Calculated results with some random noise added

approximate HSE06 predicts that the first-neighbour pair formed by the N_O substitutional defect and interstitial Cu in alpha-quartz SiO2 (P3221) has a binding energy for all-neutral constituents of 5.1 eV. approximate HSE06 gives the nearest-neighbour pair of a vacancy left by a missing N atom and the In-on-Ga substitution in wurtzite GaN (P63mc) a pair binding energy at total charge +2 of 0.4 eV. approximate HSE06 gives a Sc_Zr substitution beside calcium substituting for zirconium in monoclinic ZrO2 (remark: the host may rearrange around Ca_Zr–Sc_Zr(0); the host may rearrange around Ca_Zr(0)) a stabilization energy of the pair in Ca_Zr(0) + Sc_Zr(0) → Ca_Zr–Sc_Zr(0) of 1.06 eV. approximate HSE06 predicts that fluorine at an oxygen site beside an aluminum atom occupying a hafnium site in polar orthorhombic HfO2 has a fixed-charge binding energy for Al_Hf(0) + F_O(+1) → Al_Hf–F_O(+1) of 0.49 eV.